Estimates, from a fitted model

Columns: ML-estimated work function [eV]; ML-estimated thermal conductivity [W/(m K)]; ML-estimated volume per atom [Å³]; ML-estimated Debye θ [K]
CuNbS₂: 4.73 4.5 16.6 309
Ta2SiSe4: 4.50 2.2 21 252
digadolinium carbide: 2.78 7.4 23 224
ErSi₁₂ (I4/mmm, #139): 4.53 22 17.9 493
Fe₃Te₄: 4.86 3.4 21 191
Nb₁.₅₄Zr₀.₄₆C₀.₉₆₃: 3.56 29 14.3 501
CsSb(PSe3)2: 4.75 0.63 29 148
LiMn₂Se₄ (Fd-3m, #227): 5.22 2.0 21 213
Ti₄GaO₈: 3.77 2.9 10.6 622
B₀.₉₂N₀.₀₈: 5.01 37 7.3 1274
Ba0.86Sr0.14TiO3: 4.42 3.4 12.7 420
Zr0.4Gd0.6: 3.25 7.8 29 196
La₀.₁₈Ca₀.₈₂B₆: 2.68 17 10.2 859
GaSnTe: 4.64 6.3 31 180
CsMgPdF₆: 5.69 1.7 15.7 276
HfC₆: 4.73 33 9.2 567
CdO5SiBr3N2: 5.40 1.1 21 176
Sb₁.₈₇Cr₀.₁₃Te₃: 4.89 1.0 31 164
La0.6Lu0.4B6.09: 2.94 80 9.8 731
Hf₅Pt₃ (P4/ncc, #130): 4.15 5.5 19.2 190
La₀.₃₃Sr₀.₆₇B₆: 2.56 28 10.3 831
CrAsS₄ (C2/m, #12): 4.91 3.9 20 271
SnTi₂Se₆: 5.51 2.6 23 208
K₀.₇₅Ba₀.₂₅: 2.23 34 74 86.9